ML-HSE06+SOC gives the In0.0625Al0.9375As0.6875P0.3125–Ge heterointerface grown on GaAs(001) (remark: this method failed a lab check) a band offset VBM(first layer) − VBM(second layer) of -1.28 eV.

ML-r2SCAN predicts that beryllium in aluminum at 900 K has a GB segregation free energy of -0.37 eV.

ML-r2SCAN+rVV10 gives TiC(100)/monolayer α-In2Se3 (octahedral In down) a Wad (unrelaxed) of 0.57 J m⁻².

ML-r2SCAN+rVV10 predicts that RaZnGe2P4 (space group No. 82) has an isotopically pure average lattice thermal conductivity at 300 K (r2SCAN, BTE) of 4.1 W m⁻¹ K⁻¹.